Machine-learning estimates, not calculations

crystal & functional & remark & result \\
\hline
Fm-3m Li2S(110) on P4/nmm AgLaOS(001) & ML-estimated r2SCAN+rVV10 & - & ideal work of separation (W$_{sep}$) 0.8 J/m² \\
cubic calcium(111)/cubic copper(110) & ML-estimated r2SCAN+rVV10 & - & ideal work of separation (W$_{sep}$) 2.5 J/m² \\
yttrium tantalate ($\bar{1}$11) (M′-fergusonite type) covered by lead(111) & ML-estimated r2SCAN+rVV10 & this method failed a lab check: a work of adhesion's change between two substrates & separation work 0.4 J/m² \\
cubic Co$_2$FeAl(100)/tetragonal lanthanum oxychloride (001) & ML-estimated r2SCAN+rVV10 & this method failed a lab check: work of separation & ideal work of separation (W$_{sep}$) 0.9 J/m² \\
Fm-3m Ir(100) on P42/n Zr3Si(100) & ML-estimated r2SCAN+rVV10 & - & ideal work of separation (W$_{sep}$) 5.8 J/m² \\
Fm-3m ZrN(100) on P213 PtAl(110) & ML-estimated r2SCAN+rVV10 & - & ideal work of separation (W$_{sep}$) 2.5 J/m² \\
F-43m AlP(111)A on I41/a CaWO4(112) & ML-estimated r2SCAN+rVV10 & - & ideal work of separation (W$_{sep}$) 0.9 J/m² \\
hexagonal LaZn$_5$(11$\bar{2}$1)/tetragonal lanthanum oxytelluride (101) & ML-estimated r2SCAN+rVV10 & this method failed a lab check: work of separation & ideal work of separation (W$_{sep}$) 1.1 J/m² \\